| compound | symmetry | functional | electron effective mass [m_0] |
|---|---|---|---|
| Sr2O2H2IF | P3m1, trigonal | ML-r²SCAN | 0.43 |